Machine-learning estimates, not calculations

Calculations on the orthorhombic Y₄C₅(110)/tetragonal CuAu(101) interface with surrogate r²SCAN+rVV10 yield a work of separation W_sep of 2.12 J m⁻².

With surrogate r²SCAN+rVV10, we obtain for the cubic CoGa(111)/tetragonal Zr₃GeO₈(001) interface (remark: this method failed a lab check: work of separation) a work of separation W_sep of 1.81 J m⁻².

With surrogate r²SCAN+rVV10, we obtain for the fcc Cu(100)/cubic Ni₃Ge(100) interface a work of separation W_sep of 5.14 J m⁻².

Calculations on the orthorhombic LaRh(010)/tetragonal Zr₂Ni(211) interface with surrogate r²SCAN+rVV10 yield a work of separation W_sep of 2.39 J m⁻².